Neither calculated nor measured, every value below is a machine-learned model's estimate of what the named method would find. Some random noise has been added.

Checked the surrogate r2SCAN meta-GGA segregation energy per atom (most stable interface position minus a position inside the semiconductor) for Ru at an interstitial site at the BaSi6/Si(001) interface (remark: an idealized interface) and got -0.9 eV.
With the surrogate r2SCAN meta-GGA functional, the segregation energy (energy change on moving the dopant from inside the semiconductor to its most stable interface site) for a-TaYO4 on Si(001) with the B-on-Si substitution at the interface (remark: an idealized interface; a learned potential made the glass) works out to about -0.6 eV.
With the surrogate r2SCAN meta-GGA functional, the segregation energy (best interface site versus semiconductor bulk, negative values favour pile-up) for a single N interstitial sitting between the Bi film and the Si(001) surface (remark: an idealized interface) works out to -1.9 eV.
Evaluating the segregation energy (minimum dopant energy over interface sites minus its energy within the semiconductor) for an interstitial Na atom at an interface site in the Pt3In (relaxed from COD 9009698)/Si(110) stack (remark: an idealized interface) with surrogate r2SCAN meta-GGA gives about -1.5 eV.
When a single Bi atom replacing Si at the junction of Nb3Ga2 (relaxed from COD 1523839) and Si(110) (remark: an idealized interface) is treated with surrogate r2SCAN meta-GGA, the interface segregation energy is -0.9 eV.
Entry for Be on a host lattice site at the buried interface of Yb3Ge5-covered Ge(111) (remark: an idealized interface): surrogate r2SCAN meta-GGA interface segregation energy (referenced to the dopant inside the semiconductor, negative if the best interface site attracts it) = -0.4 eV.
The interface segregation energy (referenced to the dopant inside the semiconductor, negative if the best interface site attracts it) that surrogate r2SCAN meta-GGA assigns to the Ru_i defect at the junction of a-HfSiO4 and Si(001) (remark: an idealized interface; a learned potential made the glass) is -0.1 eV.
Within surrogate r2SCAN meta-GGA, the interface segregation energy (lowest-energy interface site minus semiconductor bulk site) for one Mo atom in an interstitial position at the interface of TiGe2 (C54) on Ge(111) (remark: an idealized interface) comes to about -2.92 eV.
Method: surrogate r2SCAN meta-GGA; property: best-site segregation energy; structure: a single Li interstitial sitting between the Ni2Ge film and the Si(110) surface (remark: an idealized interface); value: -0.7 eV.
Based on surrogate r2SCAN meta-GGA, the best-site segregation energy (interface minus semiconductor interior) for N substituting for Si sitting between the ZrVSi (relaxed from COD 9008332) film and the Si(110) surface (remark: an idealized interface) is estimated at -2.7 eV.
Density functional theory with surrogate r2SCAN meta-GGA puts the segregation energy (minimum dopant energy over interface sites minus its energy within the semiconductor) for Be occupying one Si site at the boundary between Si(110) and a film of TaGe2 (remark: an idealized interface) at -1.9 eV.
The short answer is that the surrogate r2SCAN meta-GGA bulk-to-interface segregation energy for the O interstitial placed at the YCu2-on-Si(111) interface (remark: an idealized interface) is about -0.8 eV.
For the ZrVSi/SiGe(001) interface with a substitutional Te atom (remark: an idealized interface), surrogate r2SCAN meta-GGA gives the interfacial dopant segregation energy as -2.77 eV.
If you need the dopant segregation energy (best interface site relative to the semiconductor interior, negative if the interface is preferred) for substitutional C where In meets Si(111) (remark: an idealized interface), surrogate r2SCAN meta-GGA gives -0.2 eV.
The surrogate r2SCAN meta-GGA segregation energy (best interface site versus semiconductor bulk, negative values favour pile-up) for NiSi2 on Si(110) with one Ga atom in place of a host Si atom at the interface (remark: an idealized interface) is about -1.3 eV.
